According to ML-r2SCAN+rVV10 with HSE06 band edges, Fm-3m Ag(111) on P42/mnm HgF2(100), fit 2 (remark: this method failed a lab check) has a Schottky barrier to the conduction band of 0.2 eV.

According to ML-r2SCAN+rVV10 with HSE06 band edges, a hexagonal HfB2(11-20) contact to orthorhombic NiFe2O4(100) [spinel (110)] (remark: this method failed a lab check) has a Schottky barrier to the conduction band of 1.1 eV.

According to ML-r2SCAN+rVV10 with HSE06 band edges, a trigonal PdTe2(0001) contact to tetragonal BaO2(001) (remark: this method failed a lab check) has a Schottky barrier to the conduction band of 2.6 eV.

At the ML-r2SCAN+rVV10 with HSE06 band edges level, a tetragonal Mo3B2(110) contact to InSe(0001) (P-6m2) (remark: this method failed a lab check) shows a Schottky barrier to the conduction band of 0.5 eV.

According to ML-r2SCAN+rVV10 with HSE06 band edges, a tetragonal Gd2BiO2(101) contact to rhombohedral CaSnF6(01-12) (remark: this method failed a lab check; 4f levels left out) has a Schottky barrier to the conduction band of 0.7 eV.

According to ML-r2SCAN+rVV10 with HSE06 band edges, a tetragonal FeNi(100) contact to tetragonal ZrO2(100), fit 4 (remark: this method failed a lab check) has a Schottky barrier to the conduction band of 1.5 eV.

At the ML-r2SCAN+rVV10 with HSE06 band edges level, C2/m TaTe2(20-1) on R3c LiTaO3(11-20) (remark: this method failed a lab check) shows a Schottky barrier to the conduction band of 1.8 eV.

At the ML-r2SCAN+rVV10 with HSE06 band edges level, R3m NiS(02-21) on Pm-3m BaSnO3(100) (remark: this method failed a lab check) shows a Schottky barrier to the conduction band of 0.4 eV.

At the ML-r2SCAN+rVV10 with HSE06 band edges level, a hexagonal HfB2(0001) contact to orthorhombic PtF4(100) (remark: this method failed a lab check) shows a Schottky barrier to the conduction band of 1.7 eV.

According to ML-r2SCAN+rVV10 with HSE06 band edges, a cubic YMg(110) contact to tetragonal SnO2(110) (remark: this method failed a lab check) has a Schottky barrier to the conduction band of -0.7 eV.

At the ML-r2SCAN+rVV10 with HSE06 band edges level, P63/mmc Ti(0001) on P6222 CrSi2(10-10) (remark: this method failed a lab check) shows a Schottky barrier to the conduction band of 1.1 eV.

At the ML-r2SCAN+rVV10 with HSE06 band edges level, a cubic Pd(111) contact to orthorhombic SrGa2Te4(010) (remark: this method failed a lab check) shows a Schottky barrier to the conduction band of 0.0 eV.

According to ML-r2SCAN+rVV10 with HSE06 band edges, a cubic Na(100) contact to cubic BAs(110) (remark: this method failed a lab check) has a Schottky barrier to the conduction band of 1.2 eV.

At the ML-r2SCAN+rVV10 with HSE06 band edges level, a cubic LaSn3(111) contact to rhombohedral CuGaO2(01-12) (remark: this method failed a lab check) shows a Schottky barrier to the conduction band of 0.6 eV.

At the ML-r2SCAN+rVV10 with HSE06 band edges level, a tetragonal TiH2(101) contact to orthorhombic Zn2PN3(100) (remark: this method failed a lab check) shows a Schottky barrier to the conduction band of 2.0 eV.

At the ML-r2SCAN+rVV10 with HSE06 band edges level, I4/mmm TiAl3(112) on I-4 BPO4(100) (remark: this method failed a lab check) shows a Schottky barrier to the conduction band of 2.6 eV.

According to ML-r2SCAN+rVV10 with HSE06 band edges, an orthorhombic ZrSi2(010) contact to trigonal CaMg2Sb2(0001) (remark: this method failed a lab check) has a Schottky barrier to the conduction band of 0.5 eV.

At the ML-r2SCAN+rVV10 with HSE06 band edges level, a hexagonal TiB2(10-11) contact to tetragonal Bi2O2Se(101) (remark: this method failed a lab check) shows a Schottky barrier to the conduction band of -0.5 eV.

At the ML-r2SCAN+rVV10 with HSE06 band edges level, a cubic YRh2(110) contact to tetragonal Zr3GeO8(103), fit 2 (remark: this method failed a lab check) shows a Schottky barrier to the conduction band of 1.8 eV.

According to ML-r2SCAN+rVV10 with HSE06 band edges, Fd-3m LiZn(100) on R-3c AlF3(11-20) (remark: this method failed a lab check) has a Schottky barrier to the conduction band of 1.9 eV.

At the ML-r2SCAN+rVV10 with HSE06 band edges level, a tetragonal NbIr(101) contact to rhombohedral KSmS2(10-14) (remark: this method failed a lab check; 4f levels left out) shows a Schottky barrier to the conduction band of 0.5 eV.

According to ML-r2SCAN+rVV10 with HSE06 band edges, a hexagonal ScB2(11-20) contact to hexagonal InGaO3(0001) (remark: this method failed a lab check) has a Schottky barrier to the conduction band of -0.4 eV.

At the ML-r2SCAN+rVV10 with HSE06 band edges level, Fd-3m ZrW2(100) on Cmc21 Al4CO4(010), fit 2 (remark: this method failed a lab check) shows a Schottky barrier to the conduction band of 1.4 eV.

According to ML-r2SCAN+rVV10 with HSE06 band edges, a tetragonal Nb5Se4(110) contact to hexagonal SrAs(10-10) (remark: this method failed a lab check) has a Schottky barrier to the conduction band of 0.1 eV.